Estimates from a network trained on simulations for materials that may not exist

[ML-r²SCAN+rVV10] film of GdScO₃(100) on YCrO₃(001) (remark: this method failed a lab check): work of separation = 3.51 J/m²
[ML-r²SCAN+rVV10] Pm-3m HoRh(110) on Pm-3m MgAg(110) (remark: this method failed a lab check): work of separation = 2.37 J/m²
[ML-r2SCAN] Zn₈CN₄(101̄1) surface [R3̄m]: work function = 4.41 eV
[ML-r²SCAN, quasi-harmonic to first order] titanium zinc nitride (Ti₂ZnN) [R3̄m]: mean linear thermal expansion at 300 K by r2SCAN = 8.9 10⁻⁶/K
[ML-r2SCAN] Pt alloyed with Y (T = 550 K): free energy of segregation to grain boundaries = -0.73 eV
[ML-r²SCAN with HSE06 band edges] ScP on O-terminated diamond(110) (remark: this method failed a lab check): electron barrier = 3.40 eV
[ML-r²SCAN+rVV10] Al2GeTe [I-42d], (100) surface: ionization potential = 4.97 eV
[ML-r²SCAN+rVV10] TiMgZrOx glass (Ti:Mg:Zr = 62:21:17) (remark: a learned potential made the glass): density = 4.12 g/cm³
[ML-HSE06+D3] potassium silver plutonium selenide (K₂Ag₂PuSe₄) [Fd3̄m]: formation energy = -1.09 eV per atom
[ML-r2SCAN] lanthanum iridium oxide (La₄IrO₇) [C2/m], (001) face: work function = 3.43 eV
[ML-r²SCAN+rVV10 with HSE06 band edges] InGaSb₂(001) [zincblende (100)]/Cu₂CdSnS₄(001) heterointerface: valence offset (film less substrate) = 1.24 eV
[ML-r²SCAN with HSE06 band edges] radium strontium oxide (RaSr₂O₃) [Immm], Hᵢ center, in the growth that favours it most (remark: further charges may be stable): formation energy with Fermi level in mid gap = 0.58 eV
[ML-r²SCAN+rVV10] monolayer Bi2Te3 on PtTe2: unrelaxed work of separation = 0.28 J/m²
[ML-r2SCAN] tantalum metal [Im3̄m], isolated Sb solute atom: heat of solution from its element = -0.46 eV
[ML-r2SCAN] aluminum titanium oxide glass (Ti/(Al+Ti) = 0.16) (remark: a learned potential made the glass): static dielectric constant = 10.8
[ML-r2SCAN] HgZn3 [Pm-3m]: plasma frequency = 9.73 eV
[ML-r²SCAN with HSE06 band edges] titania [P4₂/mnm], F_O center (remark: further charges may be stable): transition level above valence band (+1/0) = 3.18 eV
[ML-r2SCAN] tin hafnium fluoride (SnHfF₆) [Pc] (remark: without LO-TO splitting): highest zone-center phonon frequency = 608 cm⁻¹
[ML-r2SCAN] intermetallic NbCuAl₂(110) surface [Fm3̄m]: surface energy = 1.77 J/m²
[ML-r²SCAN with HSE06's shift] Ta–Se glass (38 at.% Ta and 62 at.% Se) (remark: a learned potential made the glass; this method failed a lab check): estimated Tauc gap = 2.17 eV
[ML-r²SCAN+rVV10] rubidium copper selenide (RbCu₃Se₂) [C2], (101̄) face, from the bulk band edges: ionization potential = 3.97 eV
[ML-HSE06 + spin-orbit coupling] GaP–GaAs heterointerface, coherently strained to (110)-oriented Ge (remark: this method failed a lab check): hole barrier from the first layer into the second = -0.35 eV
[ML-r2SCAN] Hf-Pb-O-N glass (cation ratio Hf:Pb = 59:41, N/(N+O) = 0.3) (remark: a learned potential made the glass): static dielectric constant = 23.6
[ML-r2SCAN] indium aluminum oxide (InAlO) [R3̄m], (101̄4) face: work function = 4.00 eV
[ML-r²SCAN+rVV10] SnMgGaInOx glass (Sn:Mg:Ga:In = 69:14:13:4) (remark: a learned potential made the glass): formation energy = -1.91 eV/atom
[ML-r2SCAN] LaNa3Se3 [R-3] (remark: without LO-TO splitting): highest zone-center phonon frequency = 211 cm⁻¹
[ML-r2SCAN] barium magnesium iron hydride (Ba₂Mg₂FeH₈) [Pbam]: mean electron effective mass = 1.48 electron masses
[ML-r2SCAN] SrNb2O6 [Pnma], Sr and Nb on each other's sites, charge: 0: energy to exchange two nearby atoms = 4.57 eV
[ML-r2SCAN] hafnium zirconium lanthanum nitride (Hf₃ZrLaN₃) [Pm3̄m]: plasma frequency = 4.78 eV
[ML-r2SCAN] intermetallic FeRh₄Pt₅ [Pmmm]: plasma frequency = 5.09 eV
[ML-HSE06 + spin-orbit coupling] Si₀.₅₆₂₅Ge₀.₄₀₆₂₅Sn₀.₀₃₁₂₅–Si heterointerface, coherently strained to (001)-oriented Si₀.₅Ge₀.₅ (remark: this method failed a lab check): electron barrier from the first layer into the second = -0.41 eV
[ML-r2SCAN] amorphous Si57Ba29La14 oxynitride with 50% N (remark: a learned potential made the glass): static dielectric constant = 13.3